Neural-network predictions for known or invented materials (not calculations).

Calculations on amorphous Zr38Zn25Sr21Y16 oxide with ML-r²SCAN+rVV10 (remark: a learned potential made the glass) yield a mass per unit volume of 5.16 g/cm³.

With ML-r²SCAN+rVV10, we obtain for amorphous Sn58Al24Si18 oxide (remark: a learned potential made the glass) a mass per unit volume of 5.15 g/cm³.

With ML-r²SCAN+rVV10, we obtain for amorphous Si–La–O (22.7 at.% Si, 12.8 at.% La and 64.5 at.% O) (remark: a learned potential made the glass) a mass per unit volume of 4.02 g/cm³.

Calculations on amorphous Zn40.4In7.7O51.9 with ML-r²SCAN+rVV10 (remark: a learned potential made the glass) yield a mass per unit volume of 5.82 g/cm³.

With ML-r²SCAN+rVV10, we obtain for amorphous GeTeSe (atomic ratio Ge:Te:Se = 5:46:49) (remark: a learned potential made the glass) a mass per unit volume of 5.07 g/cm³.

Calculations on amorphous Te–Hf–O (22 at.% Te, 11.3 at.% Hf and 66.7 at.% O) with ML-r²SCAN+rVV10 (remark: a learned potential made the glass) yield a mass per unit volume of 6.40 g/cm³.

With ML-r²SCAN+rVV10, we obtain for amorphous B54Al46 oxynitride with 30% N (remark: a learned potential made the glass) a mass per unit volume of 2.55 g/cm³.

Calculations on amorphous SnSbTe (atomic ratio Sn:Sb:Te = 14:8:78) with ML-r²SCAN+rVV10 (remark: a learned potential made the glass) yield a mass per unit volume of 5.94 g/cm³.

With ML-r²SCAN+rVV10, we obtain for amorphous BiAsTeSe (atomic ratio Bi:As:Te:Se = 20:15:10:55) (remark: a learned potential made the glass) a mass per unit volume of 5.42 g/cm³.

Calculations on amorphous TaPtTiN (atomic ratio Ta:Pt:Ti:N = 60:19:9:12) with ML-DFT-r2SCAN (remark: a learned potential made the glass) yield a mass per unit volume of 15.30 g/cm³.

Calculations on amorphous Zr–Ta–Mg–O (18.9 at.% Zr, 10.7 at.% Ta, 2.9 at.% Mg and 67.5 at.% O) with ML-r²SCAN+rVV10 (remark: a learned potential made the glass) yield a mass per unit volume of 6.35 g/cm³.

With ML-r²SCAN+rVV10, we obtain for amorphous ZrInTe (atomic ratio Zr:In:Te = 11:6:83) (remark: a learned potential made the glass) a mass per unit volume of 5.62 g/cm³.